Surrogate-model predictions

Formula & Symmetry & System & Functional & Remark & Result \\
\hline
SiC & P63mc & Ti migration by the vacancy mechanism, 4H, on Si's site, paired with a vacancy of Si, charge +2 & ML-estimated HSE06 & - & migration barrier 5.87 eV \\
elemental silicon & - & C interstitial next to a Li interstitial & ML-predicted HSE06 & - & pair binding energy (isolated defects minus complex) for C(i)[-] + Li(i)[+] + e⁻ -> (C(i)-Li(i))[-] 1.3 eV \\
β-Ga2O3 & C2/m & Ba on Ga's site next to interstitial Ga & surrogate HSE06 & - & pair binding energy (isolated defects minus complex) for Ba(Ga)[0] + Ga(i)[3+] -> (Ba(Ga)-Ga(i))[3+] 0.8 eV \\
zinc monoxide & - & Cl substituting for O next to Ta substituting for Zn & estimated HSE06 & shallow levels aren't counted & (4+/3+) level relative to the valence band maximum 1.43 eV \\
alpha-Al2O3 & R-3c & Cl on O's site next to Sc on Al's site & ML-estimated HSE06 & shallow levels aren't counted & (2+/+) level relative to the valence band maximum 0.26 eV \\
m-hafnium(IV) oxide & - & N substituting for O next to Na substituting for Hf & estimated HSE06 & shallow levels aren't counted & (4+/3+) level relative to the valence band maximum 0.9 eV \\
GaN & P63mc & S migration by the interstitial mechanism, wurtzite, charge -2 & estimated HSE06 & - & migration barrier 1.27 eV \\
m-zirconium(IV) oxide & - & Ag substituting for Zr next to Nb substituting for Zr & estimated HSE06 & shallow levels aren't counted & (-/2-) level relative to the valence band maximum 1.71 eV \\
zinc-blende Si0.5Ge0.5 & F-43m, cubic & Bi substituting for Ge next to a vacancy on the Ge sublattice, an ordered alloy & ML-estimated HSE06 & - & pair binding energy (isolated defects minus complex) for Bi(Ge)[+] + V(Ge)[0] -> (Bi(Ge)-V(Ge))[+] 0.5 eV \\
quartz (silicon(IV) oxide) & P3221, trigonal & Al substituting for Si next to a Cr interstitial & ML-estimated HSE06 & shallow levels aren't counted & (0/-) level relative to the valence band maximum 5.92 eV \\
tetragonal SrTiO3 & I4/mcm & Al on Ti's site next to In on Sr's site & estimated HSE06 & - & pair binding energy (isolated defects minus complex) for Fermi level at the host's own trapped hole's level 0.13 eV \\
hafnium(IV) silicate & I41/amd, tetragonal & Al substituting for Si next to Ta substituting for Si & estimated HSE06 & - & pair binding energy (isolated defects minus complex) for Al(Si)[0] + Ta(Si)[+] -> (Al(Si)-Ta(Si))[+] 0.13 eV \\